Machine-learning estimates, not calculations

surrogate HSE06 gives N on O's site next to Na on Al's site in theta-Al2O3 (C2/m) a pair binding energy (energy released on pairing) for (N_O-Na_Al)[2-] formed from N_O[0] + Na_Al[2-] of 0.02 eV. ML-predicted HSE06 gives the Ge_C–Y_C center in 4H-silicon carbide (P6_3mc) (remark: shallow levels aren't counted) a (3+/2+) charge transition level above the VBM of 0.28 eV. ML-HSE06 gives the Mn_Hf–Y_Zr center in HZO (Pc) (chemically ordered alloy) a pair binding energy (energy released on pairing) for (Mn_Hf-Y_Zr)[1+] formed from Mn_Hf[1+] + Y_Zr[0] of 0.5 eV. ML-predicted HSE06 gives the As_Si–Sc_Si center in quartz (silicon dioxide) (P3_221) (remark: shallow levels aren't counted) a (0/2-) charge transition level above the VBM of 5.36 eV.